Machine-learning estimates, not calculations

- cubic Li<sub>3</sub>Sb (110)/tetragonal Sr<sub>4</sub>P<sub>2</sub>O (001) junction: ML-estimated r²SCAN+rVV10 work of separation W<sub>sep</sub> 0.71 J/m²
- P63/mmc Nb2GaC(0001) on R-3c LaCuO3(10-14): ML-estimated r²SCAN+rVV10 work of separation W<sub>sep</sub> 6.27 J/m²